| crystal | theory | remark | work of separation (WoS) [J m⁻²] |
|---|---|---|---|
| AgLaOS(001) on BeO(10-10) | ML-r²SCAN+rVV10 | this method failed a lab check | 0.7 |
| Fd-3m LiZn(111) on Pm-3m SrTiO3(100) | ML-r²SCAN+rVV10 | this method failed a lab check | 1.6 |
| cubic C(100) on Rb2Se(110), coincidence cell 3 | ML-r²SCAN+rVV10 | this method failed a lab check | 0.8 |
| Ca2AsI(10-14) on CaH2(100) | ML-r²SCAN+rVV10 | this method failed a lab check | 0.7 |
| Co3O4(100) on MoSe2(0001) | ML-r²SCAN+rVV10 | this method failed a lab check | 0.6 |
| CoGa3(001) on Ba3P4(010) | ML-r²SCAN+rVV10 | this method failed a lab check | 1.4 |
| TaAs2(20-1) on InGaZnO4(11-20) | ML-r²SCAN+rVV10 | this method failed a lab check | 1.0 |
| Pm-3m ScPt(111) on Fm-3m Mg2Sn(111) | ML-r²SCAN+rVV10 | this method failed a lab check | 1.9 |
| La2Zr2O7(110) on ZnAl2S4(110) | ML-r²SCAN+rVV10 | this method failed a lab check | 0.9 |
| TbZn(100) on SnS2(0001) | ML-r²SCAN+rVV10 | this method failed a lab check | 4.5 |
| Cmc21 Si2N2O(010) on P-6m2 WC(10-10) | ML-r²SCAN+rVV10 | this method failed a lab check | 2.2 |
| cubic ZnS(110) on Ti5Si3(0001) | ML-r²SCAN+rVV10 | this method failed a lab check | 2.3 |
| Mo(110) on La2O2Se(0001) | ML-r²SCAN+rVV10 | this method failed a lab check | 1.7 |
| Zr(0001) on CuBS2(101) | ML-r²SCAN+rVV10 | this method failed a lab check | 2.8 |
| Zr(10-10) on AlSb(110) | ML-r²SCAN+rVV10 | this method failed a lab check | 2.4 |
| SrAg5(0001) on Pt2Ge(10-10) | ML-r²SCAN+rVV10 | this method failed a lab check | 2.6 |